Estimates from a network trained on simulations for known or invented materials:

α-tantalum metal, dilute Ir impurity by ML-r2SCAN -> solution energy E_sol (elemental solute reference) -1.91 eV
Sn (space group Fm-3m), dilute Ga solute by ML-r2SCAN -> solution energy E_sol (elemental solute reference) 0.36 eV
Ir (space group Fm-3m), dilute W solute by ML-r2SCAN -> solution energy E_sol (elemental solute reference) -1.21 eV
fcc cobalt, dilute Ta impurity by ML-r2SCAN -> solution energy E_sol (elemental solute reference) -0.28 eV
C (carbon) (space group P63/mmc), dilute P_C center by ML-r²SCAN+rVV10 -> solution energy E_sol (elemental solute reference) 1.90 eV
Te (tellurium) (space group R-3m), dilute Si impurity by ML-r²SCAN+rVV10 -> solution energy E_sol (elemental solute reference) 0.34 eV
Ru (ruthenium metal) (space group Im-3m), dilute Pt impurity by ML-r2SCAN -> solution energy E_sol (elemental solute reference) 0.03 eV
Nb (space group Im-3m), dilute Zn solute by ML-r2SCAN -> solution energy E_sol (elemental solute reference) -0.06 eV